Neural-network predictions for real and hypothetical materials (not calculations)

## Ti2Nb8Mo in C2/m
ML-r2SCAN results
elastic constant (C66): 36 GPa

## HfIrTe4 in Pmn21
ML-r2SCAN results
plasmonic quality −ε1/ε2 at 633 nm: 0.0

## RhSn10Ge4AsO32 in Pmn2_1
ML-r2SCANh results
density: 6.8 g/cm³

## TiTa2Nb2Co6 in Cmmm
ML-r2SCAN results
rms Fermi velocity: 3.3 ×10⁵ m/s

## Sr3In2(WO3)6 in R-3c
ML-r2SCAN results
electron density of states mass: 6 m_e

## Fm-3m SnTe(100) on I-42d AgInS2(110)
ML-r2SCAN+rVV10 results
interface dipole: -0.8 eV

## LaBi2AuO6 in P2_1/c
ML-r2SCAN+rVV10 and r2SCAN results
hole Frohlich coupling: 4

## Zr3Co8In in P3m1
ML-r2SCAN results
plasmonic quality −ε1/ε2 at 633 nm: 0.1

## Al2GeTe4 in I-42m
ML-r2SCAN+rVV10 results
cohesive energy: 3.4 eV/atom

## HgHoF5 in P-1
ML-HSE06 results
remark: 4f levels left out
estimated least direct gap: 4.8 eV

## HfTi2S6 in P-31m
ML-r2SCAN results
r2SCAN gap without the coupling: 0.5 eV

## BeAl7Nb7WO32 in C2/m
ML-r2SCAN results
net magnetic moment: 0.00 μB per atom

## Sr6CdHf(BO3)6 in R-3
ML-r2SCAN results
elastic constant (C11): 134 GPa

## FrYB2NO4 in P1
ML-r2SCAN results
net magnetic moment: 0.00 μB per atom

## InAl7As8 in F-43m, at 300 K
ML-r2SCAN results
four phonon percent of heat carrying phonons scattering: 10

## Cs2MnSe2 in P-31m
ML-r2SCAN+rVV10 and HSE06 results
total infrared intensity: 495 km/mol